Rough figures, taken from calculations and perturbed at random

Ag [Fm3̄m], vacancy-assisted diffusion of substitutional Nb on Ag sites, fcc | approximate DFT-r2SCAN | 3D migration barrier: 0.73 eV
Y2O3 [Ia-3], Pd migration by the interstitial mechanism, bixbyite, charge +2, unpaired electrons: 2 | approximate DFT-HSE06 (remark: If the spin changes on the way, to 0 unpaired electrons, the barrier in r2SCAN could be as low as 1.27 eV; If the spin changes on the way, to 0 unpaired electrons, the barrier in HSE06 could be as low as 1.28 eV) | 3D migration barrier: 1.76 eV
BN [F-43m], Na migration by the interstitial mechanism, zinc-blende, charge +1 | approximate DFT-r2SCAN | 3D migration barrier: 1.39 eV
MgO [Fm3̄m], diffusion of interstitial In, rock-salt, 1+ charge state | approximate DFT-HSE06 | 3D migration barrier: 1.05 eV
ZrO2 [P21/c], Pt migration by the interstitial mechanism, monoclinic, charge 0 | approximate DFT-r2SCAN (remark: The lowest form's or the saddle's largest moves, in the smaller cell and then in HSE06, add up to over 0.8 Å, so HSE06's value is less sure) | energy barrier for migration within the (1 0 0) plane: 2.71 eV
CaF2 [Fm-3m], P migration by the interstitial mechanism, fluorite-type, charge +5 | approximate DFT-HSE06 (remark: 7 of the search's elastic bands or relaxations gave no result, which could hide a lower path; In r2SCAN a form with the displaced host atom further from the guest, or the host further rearranged, lies up to 0.1 eV below the lowest compact form; In r2SCAN the search met a form with two or more host atoms on other elements' sites, 2.6 eV under the path's top) | 3D migration barrier: 3.14 eV
Rh [Fm-3m], W migration by the vacancy mechanism, fcc, on Rh's site, paired with a vacancy of Rh | approximate DFT-r2SCAN | 3D migration barrier: 2.5 eV
GaSb [F4̄3m], diffusion of interstitial S, zinc-blende, neutral charge state | approximate DFT-HSE06 (remark: The final single points moved r2SCAN's barrier by -0.23 eV, so it depends on the k-points, or on which electronic state a run finds) | 3D migration barrier: 1.24 eV
Sc₂O₃ [Ia3̄], diffusion of interstitial Co, bixbyite, 1+ charge state, unpaired electrons: 2 | approximate DFT-HSE06 | 3D migration barrier: 1.68 eV
HfSiO4 [I41/amd], Al migration by the interstitial mechanism, zircon-type, charge +3 | approximate DFT-r2SCAN | migration energy barrier along the [0 0 1] direction: 0.53 eV
SiGe [F4̄3m], diffusion of interstitial Ni, ordered zinc-blende, neutral charge state | approximate DFT-r2SCAN | 3D migration barrier: 0.31 eV
Si₂N₂O [Cmc2₁], diffusion of interstitial Pd, orthorhombic, neutral charge state | approximate DFT-r2SCAN | migration energy barrier along the [0 0 1] direction: 0.45 eV